Output of a DFT surrogate for materials that may not exist

monolayer MoSe2 on TaN(100) by ML-r²SCAN+rVV10 with HSE06 band edges (remark: this method failed a lab check) -> electron barrier height 0.46 eV
B$_2$Ni$_2$Tb (C2/c), (10-1) slab by ML-DFT (r2SCAN) -> work function Φ 3.61 eV